Rough figures, taken from calculations and perturbed at random

Q: What does approximate HSE06 give for a Zr_Hf substitution beside magnesium at a hafnium site in monoclinic HfO2?
A: The fixed-charge binding energy for Mg_Hf(0) + Zr_Hf(0) → Mg_Hf–Zr_Hf(0) is 0.12 eV.